Estimates, from a fitted model

Columns: ML-estimated longitudinal sound velocity [km/sec]; ML-estimated polycrystalline bulk modulus [GPa]; ML-estimated room-temperature thermal conductivity [W/(cm K)]; ML-estimated nanoindentation hardness [gigapascals]
C1 In1 N1 Ti3: 7.3, 190, 0.168, 4.79
Fe0.9Mn0.1: 5.7, 140, 0.357, 3.36
Sn0.94Cr0.06Te: 3.33, 38, 0.0217, 0.62
Ba1 Er1 P1 S1: 4.43, 60, 0.0202, 4.05
Cl10 O1 Os2 Rb4: 2.56, 15, 0.0061, 1.17
Fe3Rh: 5.4, 160, 0.424, 2.92